Estimated by a model fitted to DFT

Formula & Functional & Remark & Work of separation [J/m²] \\
\hline
film of HfMo$_{2}$(100) on Sr$_{2}$Sn(001) & ML-predicted r2SCAN+rVV10 & this method failed a lab check: work of separation & 1.99 \\
film of YPd$_{3}$(111) on SnSe$_{2}$(0001) & ML-predicted r2SCAN+rVV10 & this method failed a lab check: work of separation & 1.69 \\
film of CuSe$_{2}$(101) on SnS$_{2}$(0001) & ML-predicted r2SCAN+rVV10 & this method failed a lab check: work of separation & 0.24 \\
Cmcm CrB(010) on I-42m Cu2CdSnTe4(001) & ML-predicted r2SCAN+rVV10 & this method failed a lab check: work of separation & 2.33 \\
film of MgAl$_{2}$C$_{2}$(0001) on SrTiN$_{2}$(001) & ML-predicted r2SCAN+rVV10 & - & 0.77 \\
film of Ni$_{3}$Se$_{2}$(10$\bar{1}$1) on Hf(10$\bar{1}$1) & ML-predicted r2SCAN+rVV10 & - & 3.42 \\
film of Co$_{2}$MnGa(110) on NbPd$_{3}$(001) & ML-predicted r2SCAN+rVV10 & - & 4.6 \\
Fd-3m HfMo2(100) on P63/mmc MnAs(10-10) & ML-predicted r2SCAN+rVV10 & - & 3.12 \\
film of Hf$_{5}$Ge$_{3}$(0001) on ZrGe(001) & ML-predicted r2SCAN+rVV10 & - & 3.08 \\
film of TmAu(110) on PrH$_{2}$(111) & ML-predicted r2SCAN+rVV10 & - & 1.53 \\
Ca(111) on a δ-MoN-type MoN(0001) substrate & ML-predicted r2SCAN+rVV10 & this method has passed no lab check, and failed one on pairs that react & 3.47 \\
film of Pd(100) on Ni$_{2}$In$_{3}$(10$\bar{1}$0) & ML-predicted r2SCAN+rVV10 & - & 3.45 \\
Pm-3m BaNbO3(100) on Ccce AuSn4(010) & ML-predicted r2SCAN+rVV10 & - & 1.03 \\
Pnma CuSbS2(001) on P6/mmm Li3N(11-20) & ML-predicted r2SCAN+rVV10 & - & 1.47 \\
Pm-3m BaZrO3(100) on R-3m KLaS2(10-14) & ML-predicted r2SCAN+rVV10 & - & 1.65 \\
film of IrO$_{2}$(100) on MgPd(111) & ML-predicted r2SCAN+rVV10 & - & 2.61 \\
Fm-3m TaC(100) on I4/mmm Ca4P2O(001) & ML-predicted r2SCAN+rVV10 & this method failed a lab check: work of separation & 0.85 \\
film of V(110) on Cr$_{5}$B$_{3}$(112) & ML-predicted r2SCAN+rVV10 & - & 5.69 \\
film of Ni$_{3}$Se$_{2}$(10$\bar{1}$1) on Si(110) & ML-predicted r2SCAN+rVV10 & this method failed a lab check: work of separation & 1.54 \\
Sn(100) on Sn-ended Zr2SnC(0001) (211 MAX structure) & ML-predicted r2SCAN+rVV10 & this method has passed no lab check, and failed one on pairs that react & 1.52 \\
film of MgAl$_{2}$C$_{2}$(0001) on CdTe(111)B & ML-predicted r2SCAN+rVV10 & - & 0.67 \\
film of Co$_{2}$MnSi(110) on KH(110) & ML-predicted r2SCAN+rVV10 & this method failed a lab check: work of separation & 1.25 \\
Cc Cu2SiS3(010) on Cmc21 Ge2ON2(110) & ML-predicted r2SCAN+rVV10 & - & 1.3 \\
film of Yb(111) on TaN(10$\bar{1}$0) (P$\bar{6}$m2) & ML-predicted r2SCAN+rVV10 & - & 2.39 \\